Estimated by a model fitted to DFT

With estimated hybrid DFT (HSE06), we obtain for Sn on the Al site complexed with Si on the Al site in zincblende AlAs (remark: shallow levels aren't counted) a (+/0) thermodynamic transition level above the valence band edge of 2.03 eV. With ML-predicted hybrid DFT (HSE06), we obtain for Mn on the Ga site complexed with C on the O site in monoclinic Ga2O3 (remark: shallow levels aren't counted) a (-/2-) thermodynamic transition level above the valence band edge of 4.09 eV. Calculations on Sb on the Si site complexed with B on the C site in 3C-CSi (F-43m, No. 216) with surrogate hybrid DFT (HSE06) (remark: shallow levels aren't counted) yield a (+/0) thermodynamic transition level above the valence band edge of 0.21 eV. Calculations on interstitial vanadium complexed with interstitial H in N2OSi2 (Cmc2_1, No. 36) with ML-estimated hybrid DFT (HSE06) (remark: shallow levels aren't counted) yield a (4+/3+) thermodynamic transition level above the valence band edge of 0.08 eV. Calculations on Al on the Hf site complexed with Ag on the Zr site in ordered Hf0.5Zr0.5O2 (Pc, No. 7) (alloy with ordered site occupancy) with ML-predicted hybrid DFT (HSE06) (remark: shallow levels aren't counted) yield a (-/2-) thermodynamic transition level above the valence band edge of 1.39 eV. With ML-estimated hybrid DFT (HSE06), we obtain for interstitial Be complexed with P on the O site in periclase (MgO) (remark: shallow levels aren't counted) a (5+/3+) thermodynamic transition level above the valence band edge of 0.55 eV. With ML-estimated hybrid DFT (HSE06), we obtain for Ga on In's site next to Ga on P's site in zinc-blende InP (F-43m) (remark: shallow levels aren't counted) a (4+/2+) thermodynamic transition level above the valence band edge of 0.04 eV. Calculations on interstitial Cu complexed with Cl on the O site in wurtzite OZn with surrogate hybrid DFT (HSE06) (remark: shallow levels aren't counted) yield a (3+/2+) thermodynamic transition level above the valence band edge of 0.35 eV. With surrogate hybrid DFT (HSE06), we obtain for In on Zr's site next to interstitial Li in monoclinic ZrO2 (P21/c) (remark: shallow levels aren't counted) a (+/0) thermodynamic transition level above the valence band edge of 0.38 eV. Calculations on As on a lattice site complexed with Ag on a lattice site in diamond cubic Si with estimated hybrid DFT (HSE06) (remark: shallow levels aren't counted) yield a (+/0) thermodynamic transition level above the valence band edge of 0.32 eV. With estimated hybrid DFT (HSE06), we obtain for Sc on the Ga site complexed with Ca on the Ga site in wurtzite GaN (remark: shallow levels aren't counted) a (+/0) thermodynamic transition level above the valence band edge of 0.07 eV. With estimated hybrid DFT (HSE06), we obtain for Mn on the Al site complexed with Li on the Al site in w-AlN (remark: shallow levels aren't counted) a (2-/3-) thermodynamic transition level above the valence band edge of 3.7 eV. Calculations on interstitial Mn complexed with Y on the Hf site in baddeleyite-type HfO2 with estimated hybrid DFT (HSE06) (remark: shallow levels aren't counted) yield a (-/2-) thermodynamic transition level above the valence band edge of 4.66 eV. Calculations on Hf on the Al site complexed with As on the O site in θ-Al2O3 with surrogate hybrid DFT (HSE06) (remark: shallow levels aren't counted) yield a (3+/2+) thermodynamic transition level above the valence band edge of 0.78 eV. Calculations on the Br–vacancy pair in diamond-cubic Ge with ML-predicted hybrid DFT (HSE06) (remark: shallow levels aren't counted) yield a (0/-) thermodynamic transition level above the valence band edge of 0.23 eV. Calculations on Mn on Ge's site next to a vacancy of Ge in rutile GeO2 (P42/mnm) with surrogate hybrid DFT (HSE06) (remark: shallow levels aren't counted) yield a (-/2-) thermodynamic transition level above the valence band edge of 1.57 eV. With ML-hybrid DFT (HSE06), we obtain for interstitial F complexed with a Zn monovacancy in cubic SZn (remark: shallow levels aren't counted) a (2-/3-) thermodynamic transition level above the valence band edge of 2.12 eV. Calculations on vanadium on the Si site complexed with Sr on the Ge site in zincblende Si0.5Ge0.5 (F-43m, No. 216) (alloy with ordered site occupancy) with estimated hybrid DFT (HSE06) (remark: shallow levels aren't counted) yield a (-/2-) thermodynamic transition level above the valence band edge of 1.01 eV. With ML-hybrid DFT (HSE06), we obtain for a Ti monovacancy complexed with Si on the Ti site in rutile O2Ti (P4_2/mnm, No. 136) (remark: shallow levels aren't counted) a (0/4-) thermodynamic transition level above the valence band edge of 1.06 eV. With estimated hybrid DFT (HSE06), we obtain for Zn on the Si site complexed with Li on the Si site in low quartz (O2Si) (remark: shallow levels aren't counted) a (0/-) thermodynamic transition level above the valence band edge of 2.51 eV. With estimated hybrid DFT (HSE06), we obtain for Cd on Si's site next to Sr on Si's site in ZrSiO4 (I41/amd) (remark: shallow levels aren't counted) a (-/2-) thermodynamic transition level above the valence band edge of 1.81 eV. With surrogate hybrid DFT (HSE06), we obtain for interstitial N complexed with Sn on the B site in cubic AsB (remark: shallow levels aren't counted) a (+/0) thermodynamic transition level above the valence band edge of 0.14 eV. Calculations on interstitial Mn complexed with N on a lattice site in C (Fd-3m, No. 227) with surrogate hybrid DFT (HSE06) (remark: shallow levels aren't counted) yield a (+/0) thermodynamic transition level above the valence band edge of 3.23 eV. Calculations on a P monovacancy complexed with Nb on the Ga site in zincblende GaP with estimated hybrid DFT (HSE06) (remark: shallow levels aren't counted) yield a (-/2-) thermodynamic transition level above the valence band edge of 1.9 eV. Calculations on interstitial Ni complexed with Ge on the Ca site in α-CaF2 with surrogate hybrid DFT (HSE06) (remark: shallow levels aren't counted) yield a (+/0) thermodynamic transition level above the valence band edge of 5.01 eV. With estimated hybrid DFT (HSE06), we obtain for interstitial Fe complexed with In on the Sn site in tetragonal rutile O2Sn (remark: shallow levels aren't counted) a (2+/+) thermodynamic transition level above the valence band edge of 1.32 eV. With surrogate hybrid DFT (HSE06), we obtain for I on the O site complexed with Be on the La site in rhombohedral perovskite AlLaO3 (remark: shallow levels aren't counted) a (0/2-) thermodynamic transition level above the valence band edge of 5.02 eV. Calculations on Ti on the Hf site complexed with As on the O site in hafnon (HfO4Si) with surrogate hybrid DFT (HSE06) (remark: shallow levels aren't counted) yield a (2-/3-) thermodynamic transition level above the valence band edge of 6.72 eV. Calculations on interstitial C complexed with N on the Te site in zincblende CdTe (F-43m, No. 216) with ML-estimated hybrid DFT (HSE06) (remark: shallow levels aren't counted) yield a (+/-) thermodynamic transition level above the valence band edge of 1.06 eV. With estimated hybrid DFT (HSE06), we obtain for In on the Si site complexed with Hf on the Si site in beta-N4Si3 (P6_3/m, No. 176) (remark: shallow levels aren't counted) a (+/0) thermodynamic transition level above the valence band edge of 0.07 eV. Calculations on interstitial Fe next to interstitial K in cubic Sc2O3 (Ia-3) with ML-estimated hybrid DFT (HSE06) (remark: shallow levels aren't counted) yield a (3+/2+) thermodynamic transition level above the valence band edge of 2.3 eV. Calculations on a B monovacancy complexed with Mg on the B site in c-BN with ML-estimated hybrid DFT (HSE06) (remark: shallow levels aren't counted) yield a (+/0) thermodynamic transition level above the valence band edge of 0.36 eV.